Within ML-HSE06, a (110) slab of calcium metagermanate (CaGeO3) (space group Pm-3m) (from the bulk band edges) is found to have an ionization potential (IP) of 8.27 eV.

the junction between In0.3125Ga0.6875As and Ge, coherently strained to (110)-oriented GaAs was studied in ML-HSE06 + SOC (remark: this method failed a lab check), where its valence-band offset (In0.3125Ga0.6875As minus Ge) equals -0.40 eV.

Ca4In2Al (space group R-3m) was studied in ML-r2SCAN, where its enthalpy of formation equals -0.38 eV/atom.

The (20-21) surface of ScIr3Sn2 (space group P6/mmm) was studied in an ML model of the study of adsorption in HSE06+D4 (starting from r²SCAN's structures), where its ΔE_ads(OH) at the HSE06-D4 level equals -1.00 eV.

Within ML-r2SCAN, LaC2 on top of β-Ga2O3(100) is found to have an interface energy E_int of -1.95 J/m².

Zirconium incorporated on the yttrium sublattice (Zr(Y)) in Y3AlO6 (space group Cmc2_1) was studied in ML-HSE06 (remark: further charges may be stable), where its (0/+) level relative to the valence band maximum equals 5.24 eV.

Li2SnSiS4 (space group Cm) was studied in ML-r²SCAN and HSE06, where its static k value equals 24.2.

Within ML-r2SCAN, lanthanum oxycyanamide (La2O2(CN2)) (space group P-3m1) (300 K) is found to have a monoisotopic lattice thermal conductivity of 6.9 W/m-K.